Within ML-DFT (r2SCAN), FeEr₃S₆ (Cmc2₁) (300 K) is found to have a thermal diffusivity due to phonons of 1.52 mm²/s.

Within ML-DFT (r2SCAN), Ba₂OCN₂ (R-3m) (300 K) is found to have a thermal diffusivity due to phonons of 1.19 mm²/s.

Ga₄InAgS₈ (C2) (300 K) was studied in ML-r2SCAN+rVV10, where its thermal diffusivity due to phonons equals 1.62 mm²/s.

Within ML-DFT (r2SCAN), SrSm2S4 (Fd-3m) (at 300 K) is found to have a thermal diffusivity due to phonons of 3.18 mm²/s.

Within ML-DFT (r2SCAN), CaMg(SO4)2 (P-3m1) (at 300 K) is found to have a thermal diffusivity due to phonons of 1.17 mm²/s.

Within ML-r2SCAN+U, MgCoVP₂O₈F₂ (P-1) (300 K) is found to have a thermal diffusivity due to phonons of 2.25 mm²/s.

ScTeO₄F (P-1) (300 K) was studied in ML-DFT (r2SCAN), where its thermal diffusivity due to phonons equals 1.64 mm²/s.

ordered SrTe₀.₂Se₀.₈ (I4/m) (300 K) was studied in ML-r2SCAN+rVV10, where its thermal diffusivity due to phonons equals 6.0 mm²/s.